ML-r2SCAN with HSE06 band edges predicts that the vanadium self-interstitial in Zn4V2O9 (P-3c1) (at the chemical potential limit most favorable to the defect) (remark: further charges may be stable) has a defect formation energy at the valence band maximum (q = +1) of -0.2 eV. ML-r2SCAN gives Sr2MnN3 (Pm) a C66 of 38 GPa. ML-r2SCAN predicts that Ba5MnRu4 (Pm) has a reflectance (λ = 650 nm) of 46 %. ML-r2SCAN predicts that Y4Al2Zn6Cu8Pt (P42/nnm) has a wavelength of the dip in reflectivity of 414 nm.